A fitted model's guesses for materials that may not exist (not calculations):

compound & space group & functional & conduction-band effective mass [m_0] \\
\hline
monoclinic KTlHgCl$_4$ & No. 11 & ML-r2SCAN+rVV10 & 0.97 \\
BaMgS2 & Fdd2 & ML-r²SCAN & 0.58 \\
orthorhombic YMoO$_3$ & No. 62 & ML-r2SCAN+U & 1.41 \\
alpha-potassium heptafluorotantalate & - & ML-r²SCAN & 29 \\
CsTlGa2Br8 & R-3 & ML-r2SCAN+rVV10 & 0.62 \\
orthorhombic Ac$_3$NS$_3$ & No. 62 & ML-r²SCAN & 0.55 \\
monoclinic MgAl$_3$SiP$_5$ & No. 4 & ML-r²SCAN & 0.48 \\
tetragonal HgTlGeBr$_4$ & No. 107 & ML-r2SCAN+rVV10 & 0.35 \\
orthorhombic (SF$_6$)(F$_2$) & No. 63 & ML-r2SCAN+rVV10 & 4.0 \\
tetragonal NaNdO$_2$ & No. 141 & ML-r²SCAN & 0.44 \\
orthorhombic Zn(OH)I & No. 62 & ML-r²SCAN & 0.30 \\
triclinic Ba$_2$CeThP$_4$ & No. 2 & ML-r2SCAN+rVV10 & 8.1 \\
orthorhombic NH$_4$HgCl$_3$ & No. 62 & ML-r2SCAN+rVV10 & 0.50 \\
orthorhombic actinium oxide & No. 61 & ML-r²SCAN & 0.47 \\
orthorhombic Sb$_2$SiS$_5$ & No. 18 & ML-r2SCAN+rVV10 & 0.68 \\
MnZrO3 & P63cm & ML-r2SCAN+U & 1.10 \\